Surrogate-model predictions

[ML-predicted r²SCAN+rVV10] Im-3m Cr(110) on F-43m GaAs(100) (remark: this method failed a lab check: work of separation): interface separation energy = 2.53 J/m²
[ML-predicted r²SCAN+rVV10] C2/m Nb6C5(110) on R-3m RbHoS2(0001) (remark: this method failed a lab check: work of separation): interface separation energy = 0.62 J/m²
[ML-predicted r²SCAN+rVV10] Fm-3m TiC(100) on Fd-3m Ti2C(111): interface separation energy = 4.37 J/m²
[ML-predicted r²SCAN+rVV10] P63/mmc Tb(10-11) on R-3m RbLuO2(10-14) (remark: this method failed a lab check: work of separation): interface separation energy = 1.04 J/m²
[ML-predicted r²SCAN+rVV10] P63/mmc Tc(0001) on Pnma Ir2Si(010): interface separation energy = 4.84 J/m²
[ML-predicted r²SCAN+rVV10] corundum-structured In2O3(01−12) with a Ni(111) overlayer (remark: this method failed a lab check: a work of adhesion's change between two substrates): work of interfacial separation per unit area = 2.13 J/m²
[ML-predicted r²SCAN+rVV10] BeAl2O4(101) with a Sn(100) overlayer (remark: this method failed a lab check: a work of adhesion's change between two substrates): work of interfacial separation per unit area = 0.65 J/m²
[ML-predicted r²SCAN+rVV10] I-42d ZnCN2(100) on Cmc21 Bi2GeO5(110): interface separation energy = 1.14 J/m²
[ML-predicted r²SCAN+rVV10] Pm-3m ScPt(111) on Fm-3m Cs2SnCl6(111) (remark: this method failed a lab check: work of separation): interface separation energy = 1.72 J/m²
[ML-predicted r²SCAN+rVV10] P-6m2 NbN(10-12) on I4/mmm Sr4As2O(001) (remark: this method failed a lab check: work of separation): interface separation energy = 1.76 J/m²
[ML-predicted r²SCAN+rVV10] P63/mmc Zn(0001) on Pm-3m YbHg(111): interface separation energy = 1.58 J/m²
[ML-predicted r²SCAN+rVV10] P4/mmm NbIr(110) on Fm-3m Ag(100): interface separation energy = 3.03 J/m²
[ML-predicted r²SCAN+rVV10] Pm-3m PrMg(100) on P63/mmc Ta2GaC(0001): interface separation energy = 2.98 J/m²
[ML-predicted r²SCAN+rVV10] P4/nmm BaHCl(001) on P42/mnm GeO2(100): interface separation energy = 0.56 J/m²
[ML-predicted r²SCAN+rVV10] I4/mcm Hf2Si(101) on Fm-3m Ni(100): interface separation energy = 4.28 J/m²
[ML-predicted r²SCAN+rVV10] P63/mcm Sc5Si3(10-10) on P-62m CaP(10-10) (remark: this method failed a lab check: work of separation): interface separation energy = 2.39 J/m²
[ML-predicted r²SCAN+rVV10] Ti(0001) on YOF(0001) (rhombohedral oxyfluoride structure) (remark: this method failed a lab check: a work of adhesion's change between two substrates): work of interfacial separation per unit area = 0.93 J/m²
[ML-predicted r²SCAN+rVV10] Pm-3m YB6(111) on Fm-3m Al(111): interface separation energy = 1.75 J/m²
[ML-predicted r²SCAN+rVV10] I4/mmm La2BiO2(101) on Pm-3m TiRu(111): interface separation energy = 2.59 J/m²
[ML-predicted r²SCAN+rVV10] MgWO4(−111) with an Ag(001) overlayer (remark: this method failed a lab check: a work of adhesion's change between two substrates): work of interfacial separation per unit area = 0.58 J/m²
[ML-predicted r²SCAN+rVV10] P3121 Te(10-10) on P-3m1 SrMg2N2(10-11): interface separation energy = 0.6 J/m²
[ML-predicted r²SCAN+rVV10] Pm-3m BaNbO3(110) on F-43m SiGe(110) (remark: this method failed a lab check: work of separation): interface separation energy = 1.8 J/m²
[ML-predicted r²SCAN+rVV10] F-43m CuCl(110) on Pnma BaCO3(001): interface separation energy = 0.25 J/m²
[ML-predicted r²SCAN+rVV10] Im-3m Na(100) on Fm-3m Co(110): interface separation energy = 1.32 J/m²
[ML-predicted r²SCAN+rVV10] Fm-3m NbC(100) on Cmcm Pd3S(001): interface separation energy = 2.2 J/m²
[ML-predicted r²SCAN+rVV10] I-42d CuPN2(110) on Cmcm CaSO4(010): interface separation energy = 0.37 J/m²
[ML-predicted r²SCAN+rVV10] I4/mcm CuAl2(101) on I4/mmm Ca4Sb2O(001) (remark: this method failed a lab check: work of separation): interface separation energy = 0.97 J/m²
[ML-predicted r²SCAN+rVV10] Pm-3m HoTl(100) on Fm-3m Ca(100): interface separation energy = 1.72 J/m²
[ML-predicted r²SCAN+rVV10] Pm-3m HfRu(110) on C2/c Ta2O5(110) (remark: this method failed a lab check: work of separation): interface separation energy = 2.1 J/m²
[ML-predicted r²SCAN+rVV10] Pm-3m TmAu(111) on Cmcm TaB(010): interface separation energy = 3.51 J/m²
[ML-predicted r²SCAN+rVV10] R-3c Ga2O3(01-12) on Pnnm FeSe2(010): interface separation energy = 0.99 J/m²
[ML-predicted r²SCAN+rVV10] Fm-3m PtIn2(111) on R-3m La2GeI2(0001) (remark: this method failed a lab check: work of separation): interface separation energy = 0.34 J/m²